# ML estimates for possibly hypothetical materials

With ML-HSE06, we obtain for a Hg_As center in HgAs₂ (P-3m1, no. 164) (remark: further charges may be stable) a donor level (1+/0) above Ev of 0.08 eV.

With ML-r2SCAN+rVV10 with HSE06 band edges, we obtain for N on O's site in PdSe2O5 (C2/c) (remark: further charges may be stable) a donor level (1+/0) above Ev of 0.39 eV.

Calculations on Si on Be's site in BeSiSbP (I212121) with ML-r2SCAN with HSE06 band edges (remark: further charges may be stable) yield a donor level (1+/0) above Ev of 0.93 eV.

Calculations on a N_Ga center in gallium mononitride (GaN) (F-43m, no. 216) with ML-r2SCAN with HSE06 band edges (remark: further charges may be stable) yield a donor level (1+/0) above Ev of 1.93 eV.

Calculations on an Oᵢ center in BaSb₄Te₃SO₂₂ (C2/m, no. 12) with ML-HSE06 (remark: further charges may be stable) yield a donor level (1+/0) above Ev of 1.82 eV.

With ML-HSE06, we obtain for a F_O center in lead uranate (PbUO₄) (Pbcm, no. 57) (remark: further charges may be stable) a donor level (1+/0) above Ev of 1.48 eV.

Calculations on an As_Zn center in Rb₂CdZn₄As₄ (Cmcm, no. 63) with ML-HSE06 (remark: further charges may be stable) yield a donor level (1+/0) above Ev of 0.47 eV.

With ML-HSE06, we obtain for a La_Zn center in CaZn₄O₅ (P3m1, no. 156) (remark: further charges may be stable) a donor level (1+/0) above Ev of 2.56 eV.